Estimates, from a fitted model

Columns: ML-estimated volume per atom [Å³]; ML-estimated formation enthalpy [eV/at.]; ML-estimated shear modulus [GPa]
BrN$_3$S$_4$Y$_6$ 21, -2.24, 37.8
Cd$_2$GaPdZr$_4$ (I$\bar{4}$2m) 20, -0.49, 45.5
Y2H11C4As2O14 10.3, -1.42, 17.1
NiH$_4$C$_6$N$_2$I$_2$ 15.8, 0.02, 8.8
C$_4$MnNaO$_8$ 12.3, -1.57, 18.7
B$_{10}$RhY$_2$ 9.8, -0.57, 153
B$_5$FeH$_8$O$_{14}$Rb$_2$ 11.0, -1.90, 17.3
C$_8$H$_8$Mn$_3$Na$_2$O$_{16}$ 11.6, -1.24, 15.5